Task: estimate the ML model of a dielectric-dependent hybrid + SOC result for a NaTaxSb1−xO3 (x = 0.5)/YGaO3 heterostructure, strained to SrTiO3 (001) (remark: this method failed a lab check).
Answer: hole barrier from the first layer into the second -0.48 eV

Task: estimate the ML model of a dielectric-dependent hybrid + SOC result for BaTiO3/AgSbO3 on YInO3(001) (remark: this method failed a lab check).
Answer: hole barrier from the first layer into the second -0.38 eV

Task: estimate the ML model of a dielectric-dependent hybrid + SOC result for a β-Al1.25In0.25Ga0.5O3/β-Al0.5In0.25Ga1.25O3 heterostructure, strained to β-Al0.25Ga1.75O3 (−201) (remark: this method failed a lab check).
Answer: hole barrier from the first layer into the second -0.28 eV

Q: What does an ML model of a dielectric-dependent hybrid + SOC give for β-Ga2O3/β-Al0.75In0.5Ga0.75O3 on β-Al0.75Ga1.25O3(010) (remark: this method failed a lab check)?
A: The hole barrier from the first layer into the second is -0.11 eV.

Q: What does an ML model of a dielectric-dependent hybrid + SOC give for a Ca0.5Pb0.5Zr0.25Hf0.75O3/Ba0.5Sr0.5Zr0.5Sn0.5O3 heterostructure, strained to KNbO3 (001) (remark: this method failed a lab check)?
A: The hole barrier from the first layer into the second is 1.64 eV.

Task: estimate the ML model of a dielectric-dependent hybrid + SOC result for a Ba0.5Pb0.5Sn0.5Ti0.5O3/BiGaxLu1−xO3 (x = 0.5) heterostructure, strained to PbZr0.75Ti0.25O3 (001) (remark: this method failed a lab check).
Answer: hole barrier from the first layer into the second -0.53 eV

Task: estimate the ML model of a dielectric-dependent hybrid + SOC result for a β-Al0.75In0.5Ga0.75O3/β-(AlxGa1−x)2O3 (x = 0.75) heterostructure, strained to β-Al0.25Ga1.75O3 (010) (remark: this method failed a lab check).
Answer: hole barrier from the first layer into the second 0.21 eV

Task: estimate the ML model of a dielectric-dependent hybrid + SOC result for a KNbxSb1−xO3 (x = 0.5)/LaScxLu1−xO3 (x = 0.5) heterostructure, strained to SrZr0.75Hf0.25O3 (001) (remark: this method failed a lab check).
Answer: hole barrier from the first layer into the second -0.33 eV

Task: estimate the ML model of a dielectric-dependent hybrid + SOC result for β-Al0.25In0.5Ga1.25O3/β-In0.25Ga1.75O3 on β-Ga2O3(001) (remark: this method failed a lab check).
Answer: hole barrier from the first layer into the second 0.17 eV

Task: estimate the ML model of a dielectric-dependent hybrid + SOC result for a La0.5Y0.5Al0.75Sc0.25O3/CaxBa1−xHfO3 (x = 0.5) heterostructure, strained to KNbO3 (001) (remark: this method failed a lab check).
Answer: hole barrier from the first layer into the second 0.38 eV

Task: estimate the ML model of a dielectric-dependent hybrid + SOC result for a NaSbO3/LaScO3 heterostructure, strained to NaTa0.5Sb0.5O3 (001) (remark: this method failed a lab check).
Answer: hole barrier from the first layer into the second -1.07 eV

Task: estimate the ML model of a dielectric-dependent hybrid + SOC result for LaInO3/NaSbO3 on SrTiO3(001) (remark: this method failed a lab check).
Answer: hole barrier from the first layer into the second 1.07 eV